These calculated values have been blurred a little, so none is exact.

Question: For P-43m Cu3NbS4(110) on Pnma YCrO3(001), what is the work of separation in approximate r2SCAN+rVV10? Answer: 1.82 J/m².
Going by approximate r2SCAN+rVV10, the work of separation for a Sb(0001) [R-3m]/Ir(111) [Fm-3m] junction should be about 2.3 J/m².
Approximate r2SCAN+rVV10 predicts the work of separation for a ZrS2(0001) [P-3m1]/ZnSiO3(110) [C2/c] junction to be 0.56 J/m².
Note on Fm-3m ThGe(100) on I-42d ZnSnSb2(100) (remark: this method failed a lab check: work of separation): work of separation with approximate r2SCAN+rVV10 is about 0.56 J/m².
Note on P21/m In6S7(101) on C2/m As2Te3(100): work of separation with approximate r2SCAN+rVV10 is about 0.04 J/m².
Evaluating the work of separation for a BaNiO3(10-10) [P63/mmc]/NaBiO3(0001) [R-3] junction with approximate r2SCAN+rVV10 gives 0.64 J/m².
Applied to a VRh3(110) [Pm-3m]/GaP(110) [F-43m] junction (remark: this method failed a lab check: work of separation), approximate r2SCAN+rVV10 gives the work of separation as about 3.88 J/m².
Question: For a HoHg(110) [Pm-3m]/InSe(0001) [P-6m2] junction (remark: this method failed a lab check: work of separation), what is the work of separation in approximate r2SCAN+rVV10? Answer: 1.2 J/m².
For a PdCoO2(0001) [R-3m]/Si3Ge(210) [P-4m2] [diamond structure (310)] junction (remark: this method failed a lab check: work of separation), approximate r2SCAN+rVV10 gives the work of separation as 4.3 J/m².
We consider the Ta-terminated Ta2N(10−11)–Cu(001) interface, for which the approximate r2SCAN+rVV10 work of separation is 4.1 J/m².
Using approximate r2SCAN+rVV10, we find that the work of separation for a TiAlN2(001) [P4/mmm] [rock salt (100)]/CdZnTe2(001) [P-4m2] [zincblende (100)] junction (remark: this method failed a lab check: work of separation) is about 0.8 J/m².
Property: work of separation; system: a C(111) [Fd-3m]/MgB4(100) [Pnma] junction; approximate r2SCAN+rVV10 value: about 3.76 J/m².
